Machine-learning estimates, not calculations

| formula | space group | case | theory | result |
|---|---|---|---|---|
| quartz-type GeO2 | - | complex of Cl substituting for O and Hf on the Ge site | ML-predicted HSE06 | neutral binding energy 0.16 eV |
| hafnon, HfSiO4 | - | one Fe atom in an interstitial position as a nearest neighbour of the V_Hf defect | ML-estimated HSE06 | energy released by the reaction v_Hf(-2) + Fe_i(+2) → v_Hf–Fe_i(0) 5.44 eV |
| m-HfO2 | - | F at a site normally held by O in the first coordination shell of Mn occupying one Hf site | estimated HSE06 | binding energy (positive if they attract) (F_O(+1) + Mn_Hf(+1) → F_O–Mn_Hf(+2)) -0.11 eV |
| wurtzite GaN | - | interstitial N atom as a nearest neighbour of a single Ta atom replacing Ga | ML-HSE06 | binding energy for E_F pinned at the valence band's top -1.41 eV |
| monoclinic ZrO2 | - | nearest-neighbor pair of a C interstitial and Ta at a Zr site | ML-HSE06 | Fermi-level-dependent binding energy at mid-gap -0.46 eV |
| SiGe, ordered as zinc blende (the real alloy is random) | - | first-neighbour pair formed by the Se_Ge substitutional defect and interstitial Be | surrogate HSE06 | charge-neutral pair binding energy 0.67 eV |
| sinoite (Si2N2O) | - | Ga atom occupying a Si site next to Se replacing a N atom | surrogate HSE06 | binding energy (positive if they attract) (between neutral defects) 5.65 eV |
| bulk hexagonal BN | - | one Ge atom in place of a host B atom in the first coordination shell of substitutional Al on the B site | surrogate HSE06 | neutral-state association energy 0.21 eV |
| monoclinic Ga2O3 | - | F replacing an O atom paired with a C_i interstitial | ML-estimated HSE06 | pair binding energy (F_O(+1) + C_i(+1) → F_O–C_i(+2)) -0.4 eV |
| diamond (C) | - | S on C's site next to interstitial F | ML-estimated HSE06 | binding energy (positive if they attract) (S_C(+1) + F_i(-1) → S_C–F_i(0)) 1.83 eV |
| HfZrO4 | Pc | B at a site normally held by Hf adjacent to the As_Zr substitutional defect, an ordered alloy | ML-predicted HSE06 | energy gain upon As_Zr(+1) + B_Hf(-1) → As_Zr–B_Hf(0) 0.81 eV |
| wurtzite AlN | P63mc | Si on Al's site next to interstitial vanadium (V, which isn't a vacancy) | ML-HSE06 hybrid DFT | pair binding energy (> 0 is attractive) for (Si_Al-vanadium_i) (q = -2) formed from Si_Al (q = -1) + vanadium_i (q = -1) 1.63 eV |
| zinc-blende GaAs | F-43m | complex of substitutional S on the As sublattice and Ti substituting for Ga | surrogate HSE06 | binding energy (positive if they attract) (Fermi level at mid-gap) 0.19 eV |
| 4H-SiC | - | chlorine replacing a silicon atom paired with magnesium on the carbon site | ML-predicted HSE06 | binding energy for E_F pinned at mid-gap 3.94 eV |
| α-quartz SiO2 | - | As_Si-Cu_i pair | ML-predicted HSE06 | binding energy with pair and constituents neutral 4.34 eV |
| bulk 2H-WS2 | - | one Fe atom in place of a host W atom in the first coordination shell of interstitial C | ML-HSE06 | binding energy associated with Fe_W(-2) + C_i(+1) → Fe_W–C_i(-1) 1.83 eV |